Estimates for ideal, clean interfaces

Compound, Method, Remark, Result
Co2FeAl(110) (Fm-3m) on a ruthenium(0001) (P6_3/mmc) substrate, estimated r2SCAN+rVV10, -, separation work 5.25 J/m2
YAg(100) (Pm-3m) on a HfW2(110) (Fd-3m) substrate, estimated r2SCAN+rVV10, -, separation work 3.66 J/m2
triiron aluminide (111) (Fm-3m) on a Ru5Si3(010) (Pbam) substrate, estimated r2SCAN+rVV10, -, separation work 4.42 J/m2
ThGe(100) (Fm-3m) on a V8N(110) (P4_2/mnm) substrate, estimated r2SCAN+rVV10, -, separation work 3.35 J/m2
tantalum diboride (0001) (P6/mmm) on a CaCd2Sb2(0001) (P-3m1) substrate, estimated r2SCAN+rVV10, this method failed a lab check: work of separation, separation work 2.38 J/m2
calcium titanate (010) (Pnma) on a SrTiN2(001) (P4/nmm) substrate, estimated r2SCAN+rVV10, -, separation work 2.91 J/m2
Immm V3B4(001) on P63/mmc Hf(10-11), estimated r2SCAN+rVV10, -, separation work 5.21 J/m2
Nb5N6(0001) (P6_3/mcm) on a rhodium(111) (Fm-3m) substrate, estimated r2SCAN+rVV10, -, separation work 2.74 J/m2
molybdenum(111) (Im-3m) on an Ir3Ge7(110) (Im-3m) substrate, estimated r2SCAN+rVV10, -, separation work 3.75 J/m2
P4/nmm Ta2Se(001) on Pmmn CrSBr(001), estimated r2SCAN+rVV10, this method failed a lab check: work of separation, separation work 0.29 J/m2
molybdenum monocarbide (10-11) (P-6m2) on a ThRh3(111) (Pm-3m) substrate, estimated r2SCAN+rVV10, -, separation work 3.79 J/m2
LaPb3(110) (Pm-3m) on a lithium iodide (110) (Fm-3m) substrate, estimated r2SCAN+rVV10, this method failed a lab check: work of separation, separation work 0.45 J/m2
YPd3(110) (Pm-3m) on an indium phosphide (110) (F-43m) substrate, estimated r2SCAN+rVV10, this method failed a lab check: work of separation, separation work 2.47 J/m2
lanthanum yttrium oxide (100) (Pnma) on a RbTmO2(0001) (R-3m) substrate, estimated r2SCAN+rVV10, -, separation work 0.28 J/m2
Pnma Ni2Si(001) on Pm-3n V3Sb(100), estimated r2SCAN+rVV10, -, separation work 4.17 J/m2
Pt6Si5(001) (P2_1/m) on a LaNi2(100) (Fd-3m) substrate, estimated r2SCAN+rVV10, -, separation work 3.5 J/m2
dititanium nitride (110) (P4_2/mnm) on a Pd2B(010) (Pnnm) substrate, estimated r2SCAN+rVV10, -, separation work 4.36 J/m2
yttrium dihydride (111) (Fm-3m) on a molybdenum dioxide (101) (P4_2/mnm) substrate, estimated r2SCAN+rVV10, -, separation work 2.39 J/m2
tungsten carbide (10-10) (P-6m2) on an InGaAs2(001) (P-4m2) [zincblende (100)] substrate, estimated r2SCAN+rVV10, this method failed a lab check: work of separation, separation work 1.73 J/m2
LaPd3(100) (Pm-3m) on a HgCdO2(100) (C2/m) substrate, estimated r2SCAN+rVV10, this method failed a lab check: work of separation, separation work 2.67 J/m2
cobalt aluminide (110) (Pm-3m) on a strontium sulfide (100) (Fm-3m) substrate, estimated r2SCAN+rVV10, this method failed a lab check: work of separation, separation work 0.79 J/m2
platinum(111)–lithium carbonate (001) interface, estimated r2SCAN+rVV10, this method failed a lab check: a work of adhesion's change between two substrates, ideal work of separation (W_sep) 0.55 J/m2
silver(111) (Fm-3m) on an aluminum arsenide (110) (F-43m) substrate, estimated r2SCAN+rVV10, this method failed a lab check: work of separation, separation work 1.15 J/m2
lanthanum oxysulfide (01-11) (P-3m1) on a barium titanate (100) (Amm2) substrate, estimated r2SCAN+rVV10, -, separation work 1.62 J/m2